Task: estimate the ML-r2SCAN+SOC result for NH4CdCl3 (R3).
Answer: valence spin splitting 2.78 meV

Task: estimate the ML-r2SCAN+SOC result for ZnK4As2 (R-3m).
Answer: valence spin splitting 0.00 meV

Task: estimate the ML-r2SCAN+SOC result for CdAl2Te2O2 (P1).
Answer: valence spin splitting 15.00 meV

Task: estimate the ML-r2SCAN+SOC result for B6H22C12N7Cl (Pc).
Answer: valence spin splitting 0.01 meV

Q: What does ML-r2SCAN+SOC give for C10H19PaS6 (P1)?
A: The valence spin splitting is 9.61 meV.

Q: What does ML-r2SCAN+SOC give for NpRbF8 (P4/nmm)?
A: The valence spin splitting is 0.00 meV.

Task: estimate the ML-r2SCAN+SOC result for CaSrRb2F6 (P2_1/c).
Answer: valence spin splitting 0.00 meV

Task: estimate the ML-r2SCAN+SOC result for BSe (C2/m).
Answer: valence spin splitting 0.00 meV

Task: estimate the ML-r2SCAN+SOC result for AgBiCr4S14 (I4).
Answer: valence spin splitting 4.66 meV

Task: estimate the ML-r2SCAN+SOC result for C15H13AgN8O3 (P-1).
Answer: valence spin splitting 0.00 meV

Q: What does ML-r2SCAN+SOC give for Sc2Se2S (C2/m)?
A: The valence spin splitting is 0.00 meV.

Task: estimate the ML-r2SCAN+SOC result for InAl(ScO3)2 (R-3).
Answer: valence spin splitting 0.00 meV